Surrogate-model predictions

When Ni3Ta on amorphous HfO2 is calculated with ML-DFT (r2SCAN) (remark: a learned potential made the glass), the unrelaxed work of separation is 2.4 J/m².

We ran ML-DFT (r2SCAN) on the a-HfO<sub>2</sub>/Nb<sub>3</sub>Tl interface, with 7 O/nm² at the interface (remark: a learned potential made the glass) and found that its unrelaxed work of separation is 2.7 J/m².

We ran ML-DFT (r2SCAN) on crystalline V3TaN4 on amorphous HfO2 (remark: a learned potential made the glass) and found that its unrelaxed work of separation is 2.0 J/m².

We ran ML-DFT (r2SCAN) on the a-ZrO<sub>2</sub>/Sc<sub>3</sub>Sr interface (remark: a learned potential made the glass) and found that its unrelaxed work of separation is 4.2 J/m².

We ran ML-DFT (r2SCAN) on the a-Al<sub>2</sub>O<sub>3</sub>/largely disordered Al<sub>3</sub>Hf interface (remark: a learned potential made the glass) and found that its unrelaxed work of separation is 2.0 J/m².

When the a-HfSiO<sub>4</sub>/Ir<sub>3</sub>Al interface is calculated with ML-DFT (r2SCAN) (remark: a learned potential made the glass), the unrelaxed work of separation is 1.4 J/m².

We ran ML-DFT (r2SCAN) on the a-ZrO<sub>2</sub>/PtHf interface (remark: a learned potential made the glass) and found that its unrelaxed work of separation is 3.8 J/m².

We ran ML-DFT (r2SCAN) on the a-ZrO<sub>2</sub>/Rh<sub>3</sub>Zr interface (remark: a learned potential made the glass) and found that its unrelaxed work of separation is 2.8 J/m².

When the a-Al<sub>2</sub>O<sub>3</sub>/Hf<sub>3</sub>W interface is calculated with ML-DFT (r2SCAN) (remark: a learned potential made the glass), the unrelaxed work of separation is 3.8 J/m².

We ran ML-DFT (r2SCAN) on the a-HfO<sub>2</sub>/RuTa interface, with 2 O/nm² at the interface (remark: a learned potential made the glass) and found that its unrelaxed work of separation is 3.3 J/m².

When the a-ZrO<sub>2</sub>/largely disordered TlHf interface, with 7 O/nm² at the interface is calculated with ML-DFT (r2SCAN) (remark: a learned potential made the glass), the unrelaxed work of separation is 4.0 J/m².

When the a-ZrO<sub>2</sub>/Ni<sub>3</sub>Al interface is calculated with ML-DFT (r2SCAN) (remark: a learned potential made the glass), the unrelaxed work of separation is 2.0 J/m².

When the a-Al<sub>2</sub>O<sub>3</sub>/crystalline YAuN<sub>2</sub> interface is calculated with ML-DFT (r2SCAN) (remark: a learned potential made the glass), the unrelaxed work of separation is 1.8 J/m².

When the a-HfO<sub>2</sub>/largely disordered PbTa interface, with 4.5 O/nm² at the interface is calculated with ML-DFT (r2SCAN) (remark: a learned potential made the glass), the unrelaxed work of separation is 2.2 J/m².

When the a-HfO<sub>2</sub>/crystalline BaRuC<sub>2</sub> interface is calculated with ML-DFT (r2SCAN) (remark: a learned potential made the glass), the unrelaxed work of separation is 2.1 J/m².

We ran ML-DFT (r2SCAN) on the a-Al<sub>2</sub>O<sub>3</sub>/crystalline Nb<sub>3</sub>Ir interface (remark: a learned potential made the glass) and found that its unrelaxed work of separation is 3.0 J/m².